Estimates, from a fitted model

# ML-estimated Debye temperature Θ_D [K]; ML-estimated atomic volume [Å³ per atom]; ML-estimated elastic modulus [GPa]
K0.85Rb0.15CrF3 = 380 14.9 72
Ce4PIr = 170 27 69
Sn2NiCo3 = 340 14.0 180
SnNb3Se6 = 240 23 90
TaNbIn = 270 19.0 190
Mn2Sn5Eu2 = 200 25 73
BiCuZn = 190 20 63
NiY3C4 = 540 13.8 220
RhCoHf = 290 14.8 210
ScSiO3 = 640 11.6 190
In2NiLa = 230 22 79
Gd0.9Ti0.1N = 440 14.9 240
NbSe1.53S0.47 = 230 21 68
H3V2SbO6 = 430 10.5 100
Au0.14Pd0.86S2 = 250 19.3 60
AgBi1.7Ti0.3Se4 = 160 26 42